# Neural-network predictions for possibly hypothetical materials (not first-principles results)

Ge4LaSb3O13 (R3m) was studied in ML-r2SCAN shifted to the HSE06 gap, where its threshold energy for direct absorption of 10 per micrometer equals 4.23 eV.
Within ML-r2SCAN+rVV10, Nb3Se4(10-10) (P63/m) on a CdZnTe2(100) (P-4m2) [zincblende (110)] substrate is found to have a shortest film–substrate distance of 2.71 angstrom.
A neutral Ti vacancy defect in Pd2TiAu3 (Fd-3m) (Ti-rich) was studied in ML-r2SCAN, where its unrelaxed defect formation energy equals 2.42 eV.
Within ML-r2SCAN, Sc3Li2P4 (P63mc) is found to have a magnetization M of 0.000 μB per atom.